ML-r²SCAN predicts that Hf₂ZrIrAu₂Al₃ in Amm2 has an interband ε2 at 2 eV of 19.

ML-r²SCAN predicts that CuSc₂Al₆ in C2/m has an interband ε2 at 2 eV of 27.

ML-r²SCAN gives Sr2Ni3CuSb4 in P-4m2 an interband ε2 at 2 eV of 6.3.

ML-r²SCAN gives AcLa₈Mg₉Ag₄Ge in P-3m1 an interband ε2 at 2 eV of 17.

ML-r²SCAN predicts that Ta₂Ag₃ in P6₃/mmc has an interband ε2 at 2 eV of 20.

ML-r²SCAN predicts that Y₂AuSi₇ in P-4m2 has an interband ε2 at 2 eV of 27.

ML-r²SCAN predicts that BeNi₄B in P6/mmm has an interband ε2 at 2 eV of 18.

ML-r²SCAN predicts that CoB3 in Pmm2 has an interband ε2 at 2 eV of 15.